# Values estimated by a neural network (not simulated directly)

* CZTS (Cu2ZnSnS4) (space group #121), substitutional Ge on the Zn site: ML-hybrid DFT (HSE06) (remark: further charges may be stable) (+/0) defect level above the top of the valence band 0.57 eV
* Be2Ag6Sn3Cl16 (space group Fmm2): ML-r2SCAN+rVV10 hole effective mass mp* 1.95 m₀
* melt-quenched amorphous Hf17S46Se25Si12: ML-DFT (r2SCAN) (remark: a learned potential made the glass) static relative permittivity εr 9.3
* zinc orthostannate (Zn2SnO4) (space group #74), substitutional Al on the Sn site, growth conditions giving the lowest defect formation energy: ML-r2SCAN with HSE06 band edges (remark: further charges may be stable) defect formation energy at mid-gap 1.16 eV
* TiCr2–InGaAs2(001) interface: ML-DFT (r2SCAN) energy per unit interface area 0.27 J m-2
* melt-quenched amorphous Ba0.65Zr0.19Y0.16O1.27: ML-r2SCAN+rVV10 (remark: a learned potential made the glass) ΔE_form -3.26 eV atom⁻¹
* Y3SiSe2 (space group #139): ML-DFT (r2SCAN) G 51 GPa
* Co2V3P3O18 (space group #173): ML-DFT (r2SCAN) hole effective mass mp* 9.8 m₀
* CuAl2 on H-terminated diamond(001): ML-r2SCAN with HSE06 band edges (remark: this method failed a lab check) electron injection barrier 4.91 eV
* melt-quenched amorphous Se69Si11Te20: ML-r2SCAN+rVV10 (remark: a learned potential made the glass) tensile modulus 13.7 GPa
* Ag–AlGaN2(000-1) interface: ML-r2SCAN with HSE06 band edges (remark: this method failed a lab check) electron injection barrier 3.32 eV
* cubic ZnS(110) contacted by hexagonal Ti3Se4(10-10): ML-r2SCAN+rVV10 with HSE06 band edges (remark: this method failed a lab check) electron injection barrier 0.90 eV